Ac(CN₂)Br [P2₁/m, #11] by ML-DFT-r2SCAN -> electron band mass 1.15 m₀
C₅H₄NiN₃O [P2₁/c, #14] by ML-r²SCAN+rVV10 -> electron band mass 7.0 m₀
Mg4MnN4 [P-1] by ML-DFT-r2SCAN -> electron band mass 2.01 m₀
PdGa₂Se₄ [C2/m, #12] by ML-r²SCAN+rVV10 -> electron band mass 0.60 m₀